Rough figures, taken from calculations and perturbed at random

approximate r2SCAN run on monoclinic hafnia (P21/c, #14), Au diffusing interstitially, monoclinic, +3 charge state finished: migration barrier (in all three dimensions) = 3.78 eV